Machine-learning estimates, not calculations

face-centered cubic Pb(110) grown on orthorhombic CaTi2O4(010) was studied in ML-predicted r²SCAN+rVV10, where its work of separation equals 1.24 J m-2.

fluorite-type PtIn2(110) grown on MgCu2-type NdPt2(110) was studied in ML-predicted r²SCAN+rVV10, where its work of separation equals 2.43 J m-2.

the rock salt-structured HfN(110)–Au(001) interface was studied in ML-predicted r²SCAN+rVV10 (remark: this method has passed no lab check, and failed one on pairs that react), where its work of separation equals 3.05 J m-2.

Within ML-predicted r²SCAN+rVV10, Fm-3m Pd(100) on C2 Ni5Ge3(110) is found to have a work of separation of 3.75 J m-2.

the K2NiF4-structured Sr2TiO4(001)–Pt3Sn(111) interface was studied in ML-predicted r²SCAN+rVV10 (remark: this method failed a lab check: a work of adhesion's change between two substrates), where its work of separation equals 1.04 J m-2.

cubic GeTe(100) grown on trigonal CaCd2As2(10-11) was studied in ML-predicted r²SCAN+rVV10, where its work of separation equals 0.58 J m-2.

Within ML-predicted r²SCAN+rVV10, cubic Rb2Te(110) grown on rhombohedral LiRhO2(10-14) is found to have a work of separation of 0.71 J m-2.

hexagonal MnSb(10-11) grown on cubic ScPd3(100) was studied in ML-predicted r²SCAN+rVV10, where its work of separation equals 2.81 J m-2.